At the ML-r²SCAN shifted to the HSE06 gap level, rubidium neodymium copper sulfide (RbNd2CuS4) (P-1) shows a refractive-index anisotropy at 589 nm of 0.20.

At the ML-r²SCAN+U level, CdMoO2(PO4) (P21/c) shows a splitting between the top valence band and the next same-spin band of 0.00 eV.